Estimated by a model fitted to DFT

When interstitial Ca atoms [+2] in 3C-SiC is calculated with ML-predicted HSE06, the rate-limiting migration barrier is 2.26 eV.

When Al_int with charge +3 in ZnTe (zinc-blende) is calculated with ML-predicted r2SCAN, the hopping barrier for long-range diffusion is 1.13 eV.